{"formula": "Mg5Ga6O14", "sg": "Pmma", "xc": "ML-r2SCAN", "shear modulus [GPa]": 95}
{"formula": "Ta host with Al solute at T = 400 K", "xc": "ML-r2SCAN", "free energy of grain boundary segregation [eV]": -0.58}
{"formula": "monolayer WS2 on Cr(100)", "xc": "ML-r2SCAN+rVV10", "unrelaxed work of adhesion [J/m²]": 2.28}
{"formula": "Ca2MnMoO6", "sg": "P21/c", "case": "at 300 K", "xc": "ML-r2SCAN+U", "phonon thermal conductivity of the isotopically pure crystal [W/m-K]": 3.6}
{"formula": "triclinic SnGe2O5", "sg": "P-1, triclinic", "case": "neutral vacant oxygen site (Va_O), O-rich conditions", "xc": "ML-r2SCAN", "E_form [eV]": 3.34}
{"formula": "monoclinic Cu2ZnSiSe2S2", "sg": "C2, monoclinic", "case": "zinc-site lithium (Li_Zn), at the chemical potential limit most favorable to the defect", "xc": "ML-r2SCAN with HSE06 band edges", "remark": "further charges may be stable", "energy of defect formation with the Fermi level at the gap centre [eV]": -0.21}
{"formula": "triclinic NaCaLaBeI8", "sg": "P-1, triclinic", "xc": "ML-r2SCAN+rVV10", "hole effective mass mp* [m_0]": 2.59}
{"formula": "LuSi on a β-Ga2O3(-201) substrate", "xc": "ML-r2SCAN", "interfacial energy γ [J/m²]": -4.86}
{"formula": "hexagonal Ac3MgInS7", "sg": "P63, hexagonal", "xc": "ML-HSE06", "high-frequency relative permittivity": 5.66}
{"formula": "glassy Ge–As–Se (41 at.% Ge, 21 at.% As and 38 at.% Se)", "xc": "ML-r2SCAN+D3", "remark": "a learned potential made the glass", "ΔE_form [eV per atom]": -0.05}
{"formula": "rhombohedral BaNb2O3(AsO4)2", "sg": "R-3c, rhombohedral", "xc": "ML-HSE06", "E_f [eV per atom]": -2.24}
{"formula": "rhombohedral NaLaTeSe", "sg": "R3m, rhombohedral", "xc": "ML-r2SCAN+rVV10", "hole effective mass mp* [m_0]": 1.06}
{"formula": "crystalline Nb3YN4 on amorphous HfSiO4 with 4.5 O/nm² between them", "xc": "ML-r2SCAN", "remark": "a learned potential made the glass", "unrelaxed W_sep [J/m²]": 3.02}
{"formula": "orthorhombic Mg5Zn2O7", "sg": "Pmmn, orthorhombic", "xc": "ML-r2SCAN", "conduction-band effective mass [m_0]": 0.36}
{"formula": "rhombohedral HfTi2Nb4Cr2Se18", "sg": "R3m, rhombohedral", "xc": "ML-r2SCAN+rVV10", "bulk modulus B [GPa]": 38.5}
{"formula": "Rb2Np2ZrS6", "sg": "P-1", "xc": "ML-r2SCAN+rVV10", "conduction-band effective mass [m_0]": 0.68}
{"formula": "monoclinic Cs2MgSiSe4", "sg": "P2/c, monoclinic", "xc": "ML-HSE06", "predicted Eg [eV]": 3.51}
{"formula": "1L-ZrNCl/Ag(111) interface", "xc": "ML-r2SCAN+rVV10 with HSE06 band edges", "remark": "this method failed a lab check", "electron barrier height [eV]": 0.12}
{"formula": "P213 PdGa(100) on P63mc BeO(10-10)", "xc": "ML-r2SCAN+rVV10", "remark": "this method failed a lab check", "interfacial work of separation [J/m²]": 0.68}
{"formula": "trigonal dibismuth tritelluride", "sg": "P-3m1, trigonal", "xc": "ML-HSE06", "high-frequency relative permittivity": 20.1}
{"formula": "Zr5Si3 on a BeTe(110) substrate", "xc": "ML-r2SCAN", "interfacial energy γ [J/m²]": 0.63}
{"formula": "InxAl1−xAs (x = 0.5)/AlAs heterostructure, coherently strained to (001)-oriented GaAs", "xc": "ML-HSE06 + SOC", "remark": "this method failed a lab check", "valence band step from the second layer to the first layer [eV]": 0.45}
{"formula": "orthorhombic TaMoW(001) slab", "sg": "Imma, orthorhombic", "xc": "ML-r2SCAN", "surface energy [J/m²]": 3.29}
{"formula": "tetragonal PrCa2YIr", "sg": "P4/mmm, tetragonal", "xc": "ML-r2SCAN", "E_f [eV per atom]": -0.32}
{"formula": "orthorhombic CaAg6In6", "sg": "Immm, orthorhombic", "xc": "ML-r2SCAN", "ωp [eV]": 5.13}
{"formula": "stack with a mixed oxide of rubidium (50%) and zirconium (50%) between amorphous SiO2 and amorphous HfO2", "xc": "ML-r2SCAN", "remark": "a learned potential made the glass; this method failed a lab check; the HfO2 is largely crystalline", "Vth change [V]": -1.154}
{"formula": "PbSe(111) (Fm-3m) covered by C(0001) (P63/mmc)", "xc": "ML-r2SCAN+rVV10 with HSE06 band edges", "remark": "this method failed a lab check", "electron barrier height [eV]": 0.32}
{"formula": "Ir", "sg": "Fm-3m", "case": "dilute Sc solute", "xc": "ML-r2SCAN", "solution energy referenced to the solute's elemental chemical potential [eV]": -2.41}
{"formula": "cubic RhPdIn2", "sg": "Fm-3m, cubic", "xc": "ML-r2SCAN", "predicted Eg [eV]": 0.00}
{"formula": "triclinic Cu20O8(NO4)(VO4)7", "sg": "P1, triclinic", "xc": "ML-r2SCAN+U", "E_f [eV per atom]": -1.31}
{"formula": "triclinic AlPO3Se", "sg": "P1, triclinic", "case": "absolute temperature 300 K", "xc": "ML-r2SCAN", "phonon thermal conductivity of the isotopically pure crystal [W/m-K]": 5.0}
{"formula": "Ba2Mg6Zn3", "sg": "P-62m", "case": "(30-31) surface", "xc": "ML-r2SCAN", "vacuum work function [eV]": 3.02}